Rough figures, taken from calculations and perturbed at random

Compound; Space group; System; Method; Remark; Result
HfO2; Pca21; O-site S with an adjacent O vacancy in the 0 charge state, polar orthorhombic; approximate r2SCAN; At the highest saddle the closed shell isn't the lowest electronic state; activation energy for migration (along [1 0 0]) 2.26 eV
InP; F-43m; interstitial Hf diffusion, zinc-blende, charge +4; approximate r2SCAN; -; migration barrier (in all three dimensions) 2.72 eV
ZrSiO4; I41/amd; S(i)(-2), zircon-type; approximate r2SCAN; In r2SCAN a form with the displaced host atom further from the guest, or the host further rearranged, lies up to 0.7 eV below the lowest compact form; migration barrier (along [0 0 1]) 0.69 eV
La2O3; P-3m1; diffusing In interstitials carrying total charge +1, hexagonal; approximate r2SCAN; -; migration energy (within the (0 0 1) plane) 0.93 eV
LaAlO3; R-3c; +3 state of Cl on the O site paired with a O vacancy, rhombohedral; approximate HSE06; The guest and the vacancy have formal charges of one sign, so they may repel, and be kept together only by the definition; migration energy (in all three dimensions) 1.13 eV
ZnO; P63mc; Pt migration by the interstitial mechanism, wurtzite, charge +1, unpaired electrons: 1; approximate r2SCAN; -; activation energy for migration (within the (0 0 1) plane) 0.88 eV
GaP; F-43m; Ga-site Si with an adjacent Ga vacancy carrying total charge -2, zinc-blende; approximate HSE06; -; migration barrier (in all three dimensions) 2.48 eV
ZnTe; F-43m; As migration by the interstitial mechanism, zinc-blende, charge -1; approximate r2SCAN; -; long-range migration barrier (in all three dimensions) 0.01 eV